A fitted model's guesses for materials that may not exist:

[ML-BEEF-vdW, on RPBE's structures] CoHfIr₈Ni₂(100) in No. 140: E_ads(F) from BEEF-vdW = -0.77 eV